Task: estimate the ML-r²SCAN+rVV10 with HSE06 band edges result for P63mc BeO(11-20) on Pa-3 RuSe2(100).
Answer: valence offset (film less substrate) -2.66 eV

Q: What does ML-r²SCAN+rVV10 give for Fddd TiGe2(010) on P4/mmm TiAl(101) (remark: this method failed a lab check)?
A: The work of separation is 2.92 J/m².

Task: estimate the ML-HSE06 hybrid DFT result for K2Dy4Cu4Se9 (space group C2/m, monoclinic) (remark: 4f levels left out).
Answer: predicted band gap 1.70 eV

Q: What does ML-HSE06 + spin-orbit coupling give for the ZnMgSe (Zn fraction 0.625)/AlAs0.125P0.375Sb0.5 heterojunction grown on Zn0.625Cd0.375Se(001) (remark: this method failed a lab check)?
A: The electron barrier from the first layer into the second is 0.13 eV.

Q: What does ML-r²SCAN+rVV10 give for a two-layer Nb2AgS4 slab (remark: this method failed a lab check)?
A: The work of separation is 0.406 J/m².

Task: estimate the ML-r2SCAN meta-GGA result for NbNi12Ir3RuPt13 (space group I-4m2, tetragonal).
Answer: plasma frequency 3.64 eV

Q: What does ML-r2SCAN meta-GGA give for crystalline Nb3Au on top of a-HfO2, interfacial oxygen 2 nm⁻² (remark: a learned potential made the glass; this method failed a lab check)?
A: The effective work function is 3.92 eV.

Q: What does ML-r²SCAN+rVV10 with HSE06 band edges give for a film of TiAl(110) on Rb2PaF7(11-1) (remark: this method failed a lab check)?
A: The electron barrier is 0.53 eV.